Ba₄ZnScOsMgO₁₂ in P4/mmm, #123 by ML-r2SCAN+U+rVV10 => compression modulus 137 GPa
Ag₃In₂GaS₆ in C2, #5, nickel at the indium position (Ni_{In}) by ML-r2SCAN with HSE06 band edges (remark: further charges may be stable) => (0/−) acceptor level above the valence band 0.74 eV
Fm-3m TbAs(100) on Pmc21 AlGaN2(100) [wurtzite (11-20)] by ML-r2SCAN+rVV10 with HSE06 band edges (remark: this method failed a lab check; 4f levels left out) => n-type Schottky barrier 1.91 eV
amorphous Ge62In20Zn18 oxide by ML-r2SCAN+rVV10 (remark: a learned potential made the glass) => Young's modulus (Y) 77 GPa